# Values estimated by a neural network for materials that may not exist (not first-principles results)

According to ML-r2SCAN+rVV10, amorphous Cu57Zr43 oxide (remark: a learned potential made the glass) has a formation energy relative to the pure elements of -2.54 eV/atom.
At the ML-r2SCAN+rVV10 level, amorphous Si-B-Al-O-N (cation ratio Si:B:Al = 51:29:20, N/(N+O) = 0.18) (remark: a learned potential made the glass) shows a formation energy relative to the pure elements of -2.49 eV/atom.